These calculated values have been blurred a little, so none is exact

## HfO2, Ti(i), q = +2, polar orthorhombic, unpaired electrons: 2
approximate HSE06 results
remark: r2SCAN's barrier changed by +0.40 eV from the smaller supercell to the larger, so it may not be converged in the cell's size; If the spin changes on the way, to 0 unpaired electrons, the barrier in r2SCAN could be as low as 2.57 eV
migration barrier (along [0 0 1]): 2.66 eV

## 4H-SiC (P63mc), Si_C-C_i complex
approximate HSE06 results
pair binding energy for a Fermi level at the conduction band's bottom: 0.25 eV